Properties predicted by machine learning

Within ML-r2SCAN meta-GGA, crystalline Nb3TiN4 on a-Al2O3 (remark: a learned potential made the glass) is found to have an ideal work of separation with unrelaxed surfaces of 1.22 J/m2.
Within ML-r2SCAN meta-GGA, crystalline Hf3YN4 on a-HfO2, interfacial oxygen 4.5 nm⁻² (remark: a learned potential made the glass) is found to have an ideal work of separation with unrelaxed surfaces of 5.09 J/m2.
crystalline Pd3Ir on amorphous HfSiO4 with 4.5 O/nm² between them was studied in ML-r2SCAN meta-GGA (remark: a learned potential made the glass), where its ideal work of separation with unrelaxed surfaces equals 1.11 J/m2.
Within ML-r2SCAN meta-GGA, Pd on a-Al2O3 (remark: a learned potential made the glass) is found to have an ideal work of separation with unrelaxed surfaces of 1.03 J/m2.
Within ML-r2SCAN meta-GGA, Bi on a-ZrO2, interfacial oxygen 4.5 nm⁻² (remark: a learned potential made the glass) is found to have an ideal work of separation with unrelaxed surfaces of 2.25 J/m2.
crystalline MoTiN2 on amorphous HfO2 was studied in ML-r2SCAN meta-GGA (remark: a learned potential made the glass), where its ideal work of separation with unrelaxed surfaces equals 1.99 J/m2.
largely disordered Sc3Mg on a-ZrO2, interfacial oxygen 4.5 nm⁻² was studied in ML-r2SCAN meta-GGA (remark: a learned potential made the glass), where its ideal work of separation with unrelaxed surfaces equals 4.51 J/m2.
Zr3Fe on a-SiO2 was studied in ML-r2SCAN meta-GGA (remark: a learned potential made the glass), where its ideal work of separation with unrelaxed surfaces equals 2.77 J/m2.
Within ML-r2SCAN meta-GGA, Ru3Tc on a-ZrO2 (remark: a learned potential made the glass) is found to have an ideal work of separation with unrelaxed surfaces of 2.24 J/m2.
Within ML-r2SCAN meta-GGA, crystalline Zr3ScN4 on a-HfO2 (remark: a learned potential made the glass) is found to have an ideal work of separation with unrelaxed surfaces of 2.16 J/m2.
Within ML-r2SCAN meta-GGA, BiSc on a-ZrO2 (remark: a learned potential made the glass) is found to have an ideal work of separation with unrelaxed surfaces of 2.06 J/m2.
Pd3Zr on a-ZrO2 was studied in ML-r2SCAN meta-GGA (remark: a learned potential made the glass), where its ideal work of separation with unrelaxed surfaces equals 2.08 J/m2.
crystalline Rh3Pt on amorphous Al2O3 was studied in ML-r2SCAN meta-GGA (remark: a learned potential made the glass), where its ideal work of separation with unrelaxed surfaces equals 1.16 J/m2.
Within ML-r2SCAN meta-GGA, Fe3Ir on a-HfO2, interfacial oxygen 7 nm⁻² (remark: a learned potential made the glass) is found to have an ideal work of separation with unrelaxed surfaces of 2.59 J/m2.
crystalline Ru3Ti on a-HfO2 was studied in ML-r2SCAN meta-GGA (remark: a learned potential made the glass), where its ideal work of separation with unrelaxed surfaces equals 2.91 J/m2.
Within ML-r2SCAN meta-GGA, largely disordered Ca3Mo on amorphous HfO2 (remark: a learned potential made the glass) is found to have an ideal work of separation with unrelaxed surfaces of 3.42 J/m2.